Estimates, from a fitted model

# ML-estimated elastic constant C11 [gigapascals]; ML-estimated enthalpy of formation [eV/atom]; ML-estimated atomic volume [Å³]; ML-estimated bulk modulus [GPa]
Dy4Ga12Cu: 147 -0.53 18.59 82
Nd0.1Pr0.9: 49.5 -0.08 34.6 29.6
La0.01Nd0.99N: 242 -1.66 16.79 148
Bi1.2Ho0.8O7Ti2: 233 -2.88 12.17 134
Ba2.7Pb0.3VO4.8: 103 -2.86 17.45 71
MoNi: 383 -0.06 13.07 243
SrSm4H2O8: 183 -3.19 13.37 105
GdTi6Ag4 (R-3m, #166): 158 -0.09 18.29 100